Estimates, from a fitted model

# ML-estimated E_g [electron volts]; ML-estimated Debye temperature θ_D [K]; ML-estimated Vickers hardness H_V [GPa]; ML-estimated thermal conductivity [W/m·K]; ML-estimated atomic volume [Å³/atom]
Ca2S7V2: 1.22 300 2.57 1.3 20.9
Sr3Mg0.6Ni0.4Ta2O9: 4.05 440 9.6 2.2 12.77
Fe3ClO4: 2.06 380 5.3 9 13.20
CsMg0.1W1.9O6: 3.26 290 5.3 1.9 15.60
K6Te3Mo3PtO20: 2.77 250 2.64 1.1 16.42
Cu0.5597Ag1.3703Cd0.98Si1.03Se4: 1.90 200 1.93 0.49 24.2
BaEuClO2: 3.06 270 3.95 2.9 20.2
H6C3Br0.06N5Cl0.94: 5.21 270 0.79 2.0 10.62
RbEuBr3: 2.96 140 0.56 0.8 38.2
In2ZnSe3.98S0.02: 1.85 210 2.03 2.6 26.7
La8Nb2O15: 2.31 370 7.2 2.0 15.66
B0.01Ga0.99As: 1.41 350 6.8 23 22.5
CdSe0.02S0.98: 2.39 220 1.12 9 25.1
In8S1.92Te13.08: 1.04 160 1.29 0.57 33.0
Mg1.07Al0.1164Ga1.8236O4: 5.55 620 12.3 10 10.16
GeRu3Se8: 0.73 290 5.3 4.0 19.58
K3Nb2PSe11: 1.58 170 1.23 0.77 28.1
CsCuBiS: 0.83 150 1.26 0.9 30.7
Li2.58Mo1.42Fe0.88O8 [I4/m, tetragonal]: 2.09 410 3.77 2.2 12.04
SrBiAsF10: 5.20 250 1.82 0.73 14.50
PPbTe0.6S2.4: 1.97 170 1.15 0.67 24.8
Cs2SeI6: 1.30 100 0.66 0.42 42.6
Cs2Hg5.95Cd0.05S7: 1.60 150 0.79 0.50 27.6
LiAgTe [Pnma]: 1.30 190 0.80 0.77 22.7
Eu3P2S7.95Pd0.05: 2.30 250 2.24 1.4 23.9
Rb10MnCd6Te8Se4: 2.16 140 0.95 0.61 36.0
DyS0.8O0.2F: 2.91 350 5.4 2.5 15.72
La3WBr2.9I0.1O6: 3.53 280 3.79 1.4 17.47
Li0.13Na0.87AlSe2 [I-42d]: 3.68 210 1.46 1.5 24.9
Sn2BiTe2I3: 1.00 130 0.59 0.42 37.2
MgAl2Te4: 2.67 200 2.11 2.3 31.3
Cs5Pr4Si4O16Cl [I-4, tetragonal]: 5.90 310 4.37 1.1 17.97